However they are worded, all statements below give machine-learned estimates of the named method's results, not calculations or measurements. Some random noise has been added.

If you need the interface segregation energy for Co at an interstitial site at the interface of La on Si(110) (remark: an idealized interface), ML-predicted r2SCAN gives -2.2 eV.
Modelling Au(111) in contact with zinc blende-type SiC(110) across an interface containing 0.85 ML of S (remark: this method failed its lab check) with ML-predicted r2SCAN+rVV10, one finds that the interfacial work of separation (both surfaces relaxed, impurity retained by the one that binds it more strongly) is 0.5 J/m2.
This section concerns Cu(111) deposited over F at an areal density of 7.6 nm^-2 on X1 oxyorthosilicate-type La2SiO5(100) (remark: this method failed a lab check: a work of adhesion's change between two substrates), whose relaxed work of separation in ML-predicted r2SCAN+rVV10 is about 1.1 J/m².
Applied to an interface holding B at an areal density of 4.3 nm^-2 between Sr(111) and anti-CdI2-type Ta2C(01-11) (remark: this method has passed no lab check, and failed one on pairs that react), ML-predicted r2SCAN+rVV10 gives the interfacial work of separation (both surfaces relaxed, impurity retained by the one that binds it more strongly) as 2.5 J/m².
The value we adopt for the ML-predicted HSE06 defect binding energy (pair and separate parts all uncharged, positive means bound) of P at a site normally held by W in the first coordination shell of As on the W sublattice in monolayer WS2 is 1.2 eV.
